formula  space group  case  method  remark  result
YCoAl4  Cmcm  (010) surface  ML-r²SCAN  -  vacuum work function 4.1 eV
K3Li2S2NO11  C222  -  ML-r²SCAN  -  conduction-band effective mass 11 m_0
RuSe2(100) grown on SnSb2Te4(0001)  -  -  ML-r²SCAN+rVV10  this method failed a lab check  work of separation 0.6 J/m2
Cu2MgO4  I41/amd  -  ML-r²SCAN  without LO-TO splitting  highest optical phonon frequency at Γ 687 1/cm
BaWON2  P1  -  ML-r²SCAN  -  electronic part of the relative permittivity (ε_el) 8
amorphous Se71Te23In6  -  -  ML-r²SCAN with HSE06's shift  a learned potential made the glass; this method failed a lab check  predicted optical gap E_opt from Tauc extrapolation 0.9 eV
K3PaSe8(111) surface  I-42m  -  ML-r²SCAN  -  ionisation energy 4.5 eV
Zn3FeInO6  R3m  -  ML-HSE06  -  predicted E_g 2.8 eV